Estimates, from a fitted model

For each compound: ML-estimated static dielectric constant; ML-estimated atomic volume [Å³ per atom]; ML-estimated total thermal conductivity [W/(m K)]; ML-estimated melting point [kelvin]; ML-estimated band gap [eV]
MgTa2PtO8 [#13] is 16.5 11.31 3.78 1838 2.78
Sr5CrCo2Ge4O18 is 9.7 14.85 1.79 1622 2.59
RbP4N7 is 9.7 11.89 9.9 1398 4.74
Na2La2Zr3O10 is 32.2 13.96 2.28 2239 4.98
Li6Be3Ir2Cl18 is 5.4 20.3 1.16 711 3.08
Sc0.2In0.8BiO3 is 51 14.05 1.38 1481 3.08
PbTi0.48Sn0.52O3 is 806 13.11 2.44 1523 3.20
Sm0.92Tm0.08NbO4 is 19.1 12.86 2.50 2011 4.79
Eu3Sb4H3O13 is 13.2 13.58 2.47 1103 2.67
Ba3Zr2B4O13 is 12.6 13.27 2.86 1824 5.18
Ba6Mn11F34 is 8.5 15.16 1.87 1232 6.54
BaY4Sb2O12 is 16.4 13.46 1.99 2194 4.80
Cd2HS5As [#2] is 10.6 21.6 1.07 830 2.56
YbHfNbO6 is 22.7 12.04 3.11 2322 4.07
Ca2CuSO6 is 8.8 12.47 2.87 1456 2.94
Br6GeO4(SeO4) is 6.1 21.5 1.26 425 2.58
AlCoSe2 [#122] is 12.1 20.8 4.31 1374 1.28
Cl3InO9 is 6.8 15.16 1.79 474 6.18
Pb0.71Sn0.29Te is 453 32.7 1.79 1129 0.11
Ca2PrTaO6 is 28.3 13.64 1.99 2483 4.44
CsNb3O8 is 38.7 15.63 1.71 1739 3.59
Ba1.8Ni0.2NbInLa0.036O6.05 is 26.2 14.04 2.34 2147 3.13
ZnPdSO6 is 9.1 11.53 4.09 974 2.21
Ca2RbIO6 is 9.7 15.47 1.95 1631 3.69
CeCoO3 is 22.4 11.81 4.87 1812 1.84
NaAuSe2O8 is 6.8 14.39 2.34 653 2.60
PbGe0.3Ti0.7O3 is 153 13.13 1.43 1262 3.81
Ca4Tb3YO10 is 18.5 14.50 1.58 2234 5.34
Ba5Nb2P2O15 is 13.9 15.72 1.54 1818 4.12
Sn0.5PbSi0.5O3 [#99] is 106 13.74 2.16 1347 3.36